1. Ga2BaSe4(001) slab in Cccm, orthorhombic, from the bulk band edges: ML-r2SCAN+rVV10 E_vac − E_VBM 4.24 eV
2. lanthanum gadolinium oxide(101) slab in Pnma, orthorhombic, from the bulk band edges: ML-r2SCAN+rVV10 E_vac − E_VBM 4.65 eV
3. Cu2Mn(IO4)2 in P21/c, (011) surface, from the bulk band edges: ML-r2SCAN+U E_vac − E_VBM 5.80 eV
4. In4BaTe7(010) slab in Pmn2_1, orthorhombic, from the bulk band edges: ML-r2SCAN+rVV10 E_vac − E_VBM 5.24 eV
5. La4Co3FeO12 in P2/m, (001) surface, from the bulk band edges: ML-hybrid DFT (HSE06) E_vac − E_VBM 6.00 eV
6. HfZn2NiGeW3O16(100) slab in P-1, triclinic, from the bulk band edges: ML-hybrid DFT (HSE06) E_vac − E_VBM 8.20 eV
7. Y2NCl3(120) slab in C2/m, monoclinic, from the bulk band edges: ML-r2SCAN+rVV10 E_vac − E_VBM 6.27 eV
8. Zn7As(BO3)6 in R-3, (3-2-12) surface, from the bulk band edges: ML-hybrid DFT (HSE06) E_vac − E_VBM 6.56 eV
9. ZrLu2O5(150) slab in Cmcm, orthorhombic, from the bulk band edges: ML-DFT (r2SCAN) E_vac − E_VBM 6.14 eV
10. NiNa2Ba2O2Se2(001) slab in I4/mmm, tetragonal, from the bulk band edges: ML-DFT (r2SCAN) E_vac − E_VBM 4.22 eV
11. Ba3Y2(PO4)4 in P21/c, (010) surface, from the bulk band edges: ML-DFT (r2SCAN) E_vac − E_VBM 6.28 eV
12. MgBiO(PO4) in P21/c, (100) surface, from the bulk band edges: ML-hybrid DFT (HSE06) E_vac − E_VBM 7.03 eV
13. Ru2K5CsO9(001) slab in Pnma, orthorhombic, from the bulk band edges: ML-DFT (r2SCAN) E_vac − E_VBM 3.04 eV
14. K5GeSe8(111) slab in P2/c, monoclinic, from the bulk band edges: ML-hybrid DFT (HSE06) E_vac − E_VBM 4.64 eV
15. C10H8I2N2O2Pb(110) slab in C2/c, monoclinic, from the bulk band edges: ML-r2SCAN+rVV10 E_vac − E_VBM 5.77 eV
16. NaTiO(AsO4) in C2/c, (20-1) surface, from the bulk band edges: ML-hybrid DFT (HSE06) E_vac − E_VBM 8.87 eV
17. MoBa2O4(100) slab in Pbca, orthorhombic, from the bulk band edges: ML-r2SCAN+U E_vac − E_VBM 3.26 eV
18. GaBa2PS5(100) slab in Pnma, orthorhombic, from the bulk band edges: ML-r2SCAN+rVV10 E_vac − E_VBM 5.57 eV
19. BNO4(010) slab in I222, orthorhombic, from the bulk band edges: ML-hybrid DFT (HSE06) E_vac − E_VBM 9.66 eV
20. calcium carbodiimide(110) slab in I-42d, tetragonal, from the bulk band edges: ML-hybrid DFT (HSE06) E_vac − E_VBM 5.70 eV
21. Ti3O3N2(130) slab in Cmcm, orthorhombic, from the bulk band edges: ML-DFT (r2SCAN) E_vac − E_VBM 6.07 eV
22. gadolinium scandium oxide(111) slab in Ibca, orthorhombic, from the bulk band edges: ML-DFT (r2SCAN) E_vac − E_VBM 6.02 eV
23. CsKHfO3 in Cmcm, (132) surface, from the bulk band edges: ML-DFT (r2SCAN) E_vac − E_VBM 4.32 eV
24. AlGaO3(100) slab in Pnma, orthorhombic, from the bulk band edges: ML-hybrid DFT (HSE06) E_vac − E_VBM 8.65 eV
25. AcOAt in P4/nmm, (102) surface, from the bulk band edges: ML-DFT (r2SCAN) E_vac − E_VBM 5.23 eV
26. Nd2OS2(001) slab in P2_1/c, monoclinic, from the bulk band edges: ML-hybrid DFT (HSE06) (remark: 4f levels left out) E_vac − E_VBM 6.44 eV
27. SrBa3Sb2O9(01-11) slab in P-3m1, trigonal, from the bulk band edges: ML-DFT (r2SCAN) E_vac − E_VBM 4.16 eV
28. disilver selenide(310) slab in I-43d, cubic, from the bulk band edges: ML-hybrid DFT (HSE06) E_vac − E_VBM 5.74 eV
29. Cd2HgF6(10-10) slab in P-3m1, trigonal, from the bulk band edges: ML-hybrid DFT (HSE06) E_vac − E_VBM 9.05 eV
30. Bi2MgS4 in Pnma, (100) surface, from the bulk band edges: ML-DFT (r2SCAN) E_vac − E_VBM 5.86 eV
31. ZrThO4(101) slab in P2, monoclinic, from the bulk band edges: ML-hybrid DFT (HSE06) E_vac − E_VBM 7.45 eV
32. Nb2O5 in Fdd2, (110) surface, from the bulk band edges: ML-DFT (r2SCAN) E_vac − E_VBM 7.28 eV